Estimates, from a fitted model

# ML-estimated band gap [eV]; ML-estimated formation enthalpy per atom [eV per atom]; ML-estimated bulk modulus [GPa]; ML-estimated volume per atom [Å³]; ML-estimated hardness [GPa]
K2Mo2S2O11: 3.44 -1.84 25.9 15.19 2.4
EuZnSnS4: 2.24 -1.24 40.7 24.5 2.3
Li2CdGeSe0.4S3.6: 3.01 -0.99 45.7 21.4 2.2
NbAg3S4: 2.44 -0.52 25.6 25.1 1.4
YAgSnS4: 1.65 -1.12 64 23.2 2.6
Na2.8VAg0.2S3O: 1.89 -1.41 26.3 21.3 1.8
Pb0.05Li0.95Ag3HfSe4: 1.78 -0.75 37.0 24.4 1.3
Tl2GeS5: 2.11 -0.34 21.8 25.6 1.0
SmSnAsSe: 0.37 -1.17 58 25.8 2.7
Al0.52In0.48N: 2.93 -0.86 169 12.54 12
KBrO2: 2.99 -0.82 20.4 19.42 1.0
Dy2Ge2Te2O11: 4.19 -2.27 114 13.31 6.4
KSrAl3Se6: 3.23 -1.43 25.9 26.8 2.4
Cd0.1Zn0.9Se: 2.52 -0.85 63 23.3 1.4
Hf0.27Mo0.73S2: 1.29 -1.07 57 18.57 4.3
Li0.7Cs0.3F: 10.69 -3.10 34.2 14.63 1.0